Cs2 Nd1 Sc1 Te4 (P-3m1) by ML-r2SCAN with spin–orbit coupling → CB spin splitting 0.0 meV
Cl6 In1 K1 Li2 (Fm-3m) by ML-r2SCAN with spin–orbit coupling → CB spin splitting 0.0 meV